These calculated values have been blurred a little, so none is exact

wurtzite GaN [P63mc], one Ca atom in place of a host Ga atom and the S_N substitutional defect on neighbouring sites by approximate HSE06 => binding energy (attraction positive) for Ca_Ga(0) + S_N(+1) → Ca_Ga–S_N(+1) 0.12 eV
β-Si3N4 [P63/m], Mg_Si-V_N pair by approximate HSE06 => binding energy for E_F pinned at the conduction band's bottom -1.85 eV
α-Al2O3, Zr at a site normally held by Al and Y at a site normally held by Al on neighbouring sites by approximate HSE06 => binding energy, neutral complex from neutral partners 0.4 eV
zinc-blende GaAs [F-43m], O on the As sublattice with substitutional Si on the As site as its nearest neighbour by approximate HSE06 (remark: the host may rearrange around O_As–Si_As(-2); the host may rearrange around O_As(-1)) => energy lowering upon pairing, O_As(-1) + Si_As(-1) → O_As–Si_As(-2) -0.23 eV
beta-Ga2O3 [C2/m], Fe_Ga substitution next to germanium on the gallium site by approximate HSE06 => binding energy when E_F lies at the conduction band's bottom 0.51 eV
alpha-quartz SiO2 [P3221], Na interstitial next to one Hf atom in place of a host Si atom by approximate HSE06 (remark: the host may rearrange around Hf_Si–Na_i(-1); the host may rearrange around Na_i(-1)) => binding energy (positive if they attract) (Hf_Si(0) + Na_i(-1) → Hf_Si–Na_i(-1)) 0.77 eV
wurtzite AlN, vacancy on the Al sublattice and Ca occupying one Al site on neighbouring sites by approximate HSE06 (remark: Ca_Al–v_Al(-4) may not be converged; Ca_Al–v_Al can rearrange into a lower defect; v_Al can rearrange into a lower defect) => binding energy with the Fermi level at the conduction band's bottom -0.61 eV
HfO2 [Pca21], nearest-neighbour pair of a single Sr atom replacing Hf and substitutional Zr on the Hf site by approximate HSE06 => binding energy (positive if they attract) (Sr_Hf(0) + Zr_Hf(0) → Sr_Hf–Zr_Hf(0)) 0.38 eV
rhombohedral LaAlO3 [R-3c], first-neighbour pair formed by a single Mg atom replacing Al and Mg on the Al sublattice by approximate HSE06 (remark: the host may rearrange around Mg_Al–Mg_Al(0)) => defect-pair binding energy for Mg_Al(0) + Mg_Al(0) → Mg_Al–Mg_Al(0) -0.03 eV
3C-SiC, 1NN complex of the B-on-C substitution with B at a site normally held by C by approximate HSE06 => association energy for B_C(-1) + B_C(-1) → B_C–B_C(-2) -0.23 eV
diamond (C), complex of an O_C substitution and a C vacancy by approximate HSE06 => binding energy in the neutral charge state 5.48 eV
Si-I, interstitial Cu beside an Al atom occupying a Si site by approximate HSE06 => binding energy (positive if they attract) (Al_Si(-1) + Cu_i(+1) → Al_Si–Cu_i(0)) 0.55 eV